Output of a DFT surrogate for possibly hypothetical materials (not first-principles results).

compound	theory	remark	valence band offset Ev(first layer) − Ev(second layer) [eV]
Ge0.875Sn0.125/Si0.5625Ge0.3125Sn0.125 on Ge(001)	ML-HSE06 with spin–orbit coupling	this method failed a lab check	0.5